{"formula": "BaPd", "sg": "P6_3/mmc", "xc": "ML-PBEsol", "formation energy per atom [eV/atom]": -0.51}